Surrogate-model predictions

Pt (001)/WO2 (111) (tugarinovite type) interface / ML-r2SCAN+rVV10 (remark: this method has passed no lab check, and failed one on pairs that react) / work of interfacial separation per unit area: 2.22 J/m2
rhombohedral LiPb (10-11) deposited on fcc Co (111) / ML-r2SCAN+rVV10 / interface separation energy: 2.15 J/m2